Machine-learning estimates (not simulated directly).

Mg₄BeZn₈Hg₃S₁₆ in Cmm2 was studied in ML-DFT (r2SCAN), where its mean atomic volume equals 21 Å³ per atom.

Within ML-r2SCAN with HSE06 band edges, the GaN (0001̄)–VCoSi interface (remark: this method failed a lab check) is found to have a p-type SBH of 2.4 eV.

Within ML-hybrid DFT (HSE06), AgRu(SO₄)₂ in C2/m is found to have a refractive index anisotropy (Δn) of 0.10.

CaZn₂Si₉WN₁₆ in I4̄m2 (at T = 300 K) was studied in ML-DFT (r2SCAN), where its frequency below which phonons contribute 90% of κL equals 326 cm-1.